Machine-learning estimates for real and hypothetical materials.

With ML-r2SCAN+rVV10, we obtain for HfTe2/InSe monolayer a rigid work of separation of 0.3 J m⁻².
Calculations on monolayer ZrNCl on TiN(110) with ML-r2SCAN+rVV10 yield a rigid work of separation of 1.2 J m⁻².